Learned estimates of DFT results for real and hypothetical materials.

Fe2W4Si5 (Ibam, no. 72)
functional: ML-r²SCAN
imaginary part of the interband dielectric function at 1 eV: 36.5